Surrogate-model predictions

ML-r2SCAN+rVV10 gives a bcc tantalum(100)/cubic TmMg(100) stack an interfacial work of separation of 3 J/m2.